Surrogate-model predictions

Within estimated r2SCAN+rVV10, MoC(11-20)/Ba2TiSi2O8(100) (remark: this method failed a lab check: work of separation) is found to have an interface separation energy of 1.45 J m⁻².

Within estimated r2SCAN+rVV10, CuInSe2(101)/Ac2O3(0001) is found to have an interface separation energy of 0.99 J m⁻².

Ag(001)/TaN-terminated TaN(10−11) (tungsten carbide structure) was studied in estimated r2SCAN+rVV10 (remark: this method has passed no lab check, and failed one on pairs that react), where its work of interfacial separation per unit area equals 2.03 J m⁻².

Within estimated r2SCAN+rVV10, Zr3GeO8(001)/ScNbO4(110) is found to have an interface separation energy of 1.36 J m⁻².

Within estimated r2SCAN+rVV10, P6/mmm CoSn(0001) on C2/m ZnV2O6(10-1) (remark: this method failed a lab check: work of separation) is found to have an interface separation energy of 1.25 J m⁻².

Within estimated r2SCAN+rVV10, Li2O(111)/Cu2CdSnTe4(103) is found to have an interface separation energy of 0.27 J m⁻².

P4/mmm CoPt(001) on I-4 ZnGa2Se4(100) was studied in estimated r2SCAN+rVV10 (remark: this method failed a lab check: work of separation), where its interface separation energy equals 1.89 J m⁻².

Within estimated r2SCAN+rVV10, HoMg(100)/Li3P(0001) (remark: this method failed a lab check: work of separation) is found to have an interface separation energy of 1.14 J m⁻².

Within estimated r2SCAN+rVV10, ErMg(110)/SrMg(110) is found to have an interface separation energy of 1.47 J m⁻².

Within estimated r2SCAN+rVV10, Pa(110)/Ti5Al2C3(0001) is found to have an interface separation energy of 3.54 J m⁻².

HgCdTe2(100) [zincblende (110)]/SrHfO3(001) was studied in estimated r2SCAN+rVV10, where its interface separation energy equals 0.66 J m⁻².

Pnma Pd3B(010) on Fd-3m Si(110) was studied in estimated r2SCAN+rVV10 (remark: this method failed a lab check: work of separation), where its interface separation energy equals 3.2 J m⁻².

Within estimated r2SCAN+rVV10, TaNi3(100)/CuBS2(103) (remark: this method failed a lab check: work of separation) is found to have an interface separation energy of 1.92 J m⁻².

Fm-3m Li2S(111) on P213 RuGe(100) was studied in estimated r2SCAN+rVV10, where its interface separation energy equals 0.99 J m⁻².

rhombohedral InSe(0001)/SrAl4O7(110) was studied in estimated r2SCAN+rVV10, where its interface separation energy equals 0.42 J m⁻².

CoAl(110) on CaTiO3(100) (orthorhombic perovskite structure) was studied in estimated r2SCAN+rVV10 (remark: this method failed a lab check: a work of adhesion's change between two substrates), where its work of interfacial separation per unit area equals 1.07 J m⁻².